Values estimated by a neural network for possibly hypothetical materials (not first-principles results)

Calculations on a-Ge₂₈.₉Mg₈.₂O₅₆.₆N₆.₃ with an ML model of a learned potential yield a density of 3.56 g/cm³.